# A fitted model's guesses for known or invented materials (not simulated directly)

At the ML-r2SCAN meta-GGA level, SrScGa4PO7 (space group P21) shows a maximum IR mode intensity of 1204 km/mol.